Machine-learning estimates, not calculations

Q: What does ML-predicted HSE06 give for the V_Hf-O_i associate in m-HfO2 (remark: shallow levels aren't counted)?
A: The (4-/6-) defect level above the top of the valence band is 3.42 eV.